Surrogate-model predictions

Formula, Symmetry, Case, Method, Remark, Result
β-Si3N4, -, nearest-neighbor pair of a vacancy on the nitrogen site and substitutional indium on the silicon sublattice, ML-HSE06, shallow levels aren't counted, position of the 0/-1 level above the VBM 3.43 eV
ZrSiO4, I41/amd, "Br_O–V_O complex, q = +1, zircon-type", ML-predicted r2SCAN, -, rate-limiting migration barrier 3.98 eV